Surrogate-model predictions

Task: estimate the ML-predicted HSE06 result for a nearest-neighbor pair of an extra, interstitial F atom and Nb replacing a Hf atom in monoclinic HfO2.
Answer: pair binding energy for a Fermi level at the host's own trapped hole's level -0.43 eV